README: all listed values are machine-learned estimates of what the stated method would give and should not be cited as calculations or measurements. Some random noise has been added.

The surrogate DFT-HSE06 number for the association energy (positive means attraction) for neutral pair from neutral constituents of the Ti_i–Pd_i complex in rutile titanium(IV) oxide is about 0.33 eV.
Here the neutral complex binding energy for the F-on-S substitution in the first coordination shell of the Cu adatom in WS₂ monolayer is given by surrogate DFT-HSE06 as 0.78 eV.
In the surrogate DFT-r2SCAN description of one Li atom in an interstitial position sitting between the ZrSi₂ film and the Ge(111) surface (remark: an idealized interface), the minimum segregation energy (interface minus semiconductor interior, at the most favourable site) is about -0.9 eV.
The surrogate r2SCAN+rVV10 prediction for the separation energy per unit area (after relaxation, impurity kept on the side that minimizes the energy) of Cu(001) on fluorite-structured CaF₂(111) with Ti at 0.58 monolayer coverage trapped beneath the film (remark: this method failed a lab check: a work of adhesion's change between two substrates) is about 1.45 J/m2.
With the surrogate DFT-HSE06 functional, the cluster binding energy (isolated neutral vacancy and dopants minus the neutral cluster) for a single C3V defect in Si works out to about 1.6 eV.
Here the neutral-state binding energy for substitutional Cd on the W site in the first coordination shell of C at a site normally held by S in WS₂ monolayer is given by surrogate DFT-HSE06 as about 1.3 eV.
Result for MnP-structured PtSi(011) coated with TiN(001), with H at 6.0 atoms per nm² at the boundary (remark: this method has passed no lab check, and failed one on pairs that react), surrogate r2SCAN+rVV10 level, relaxed interfacial work of separation: 0.5 J/m2.
Note that the surrogate r2SCAN+rVV10 relaxed work of separation (cost per unit area of detaching the film, with the impurity on the more favourable face) for Ni(001) in contact with TaN(001) (rock salt type) across an interface containing C at 1/4 monolayer coverage (remark: this method has passed no lab check, and failed one on pairs that react) is 3.2 J/m2.
For reference, the surrogate DFT-r2SCAN relaxed separation energy per unit area for the Rh(111)/rutile-structured OsO₂(101) boundary decorated with 11.3 atoms of Cl per square nanometre (remark: not checked against measurements) is 1.2 J/m2.
For a substitutional Fe impurity at the Si site next to a substitutional Fe impurity at the Si site in zinc-blende Si0.5Ge0.5 (F-43m, ordered alloy phase), the binding energy of the complex for neutral pair from neutral constituents (positive means attraction) expected from surrogate DFT-HSE06 is 0.2 eV.
In this work, the binding energy Eb (neutral defects, positive means attraction) for a vacancy of W next to Li on W's site in 2H-WSe2 (P63/mmc) at the surrogate DFT-HSE06 level is -0.1 eV.
Property: bulk-to-interface transfer energy (dopant energy at the best interface site minus that in the semiconductor); system: the Mg-on-Si substitution where amorphous CaO meets Si(001) (remark: an idealized interface; a learned potential made the glass); surrogate DFT-r2SCAN value: -1.25 eV.
The surrogate DFT-r2SCAN result for the relaxed film-substrate work of separation of the interface between Cu(111) and cuprite-structured Cu₂O(111) containing 2/3 ML of S (remark: not checked against measurements) is about 0.6 J/m2.
According to surrogate DFT-HSE06, the E$_b$ (positive means attraction) for neutral pair from neutral constituents for the (v$_{Mg}$ + Cr$_{Mg}$) complex in rock-salt MgO equals about 4.70 eV.
For one Ni atom in an interstitial position where amorphous Al₀.₆Nd₀.₄O₁.₅ meets Si(001) (remark: an idealized interface; a learned potential made the glass), the dopant segregation energy expected from surrogate DFT-r2SCAN is about -0.1 eV.
